Surrogate-model predictions

Task: estimate the ML-predicted r2SCAN+rVV10 result for the Pd(001)/TaN-ended ε-Fe2N-structured Ta2N(10−11) interface (remark: this method has passed no lab check, and failed one on pairs that react).
Answer: work of separation 3.8 J/m²

Q: What does ML-predicted r2SCAN+rVV10 give for hexagonal BeO(11-20) on a half-Heusler ThNiSn(110) substrate?
A: The work of separation is 0.7 J/m².

Task: estimate the ML-predicted r2SCAN+rVV10 result for cubic LuMg(100) on a tetragonal WO3(001) substrate (remark: this method failed a lab check: work of separation).
Answer: work of separation 4.5 J/m²

Task: estimate the ML-predicted r2SCAN+rVV10 result for cubic CoAl(110) on a bixbyite-type Pr2O3(110) substrate (remark: this method failed a lab check: work of separation).
Answer: work of separation 1.6 J/m²